Compound	Symmetry	Functional	DOS(EF) [per eV per atom]
Ag2 Ho1 La3	P6/mmm	ML-r2SCAN	1.1
Si3Sb20As2Rh25	Pm	ML-r2SCAN	0.35
Ge4 La2 Ni4 Ti1	Immm	ML-r2SCAN	0.6
Ti2VBi	P42/mmc	ML-r2SCAN	0.8